Machine-learning estimates, not calculations

Q: What does ML-r²SCAN+rVV10 give for P-62m TaN(11-20) on Pnma Fe3C(110)?
A: The work of separation is 2.91 J/m².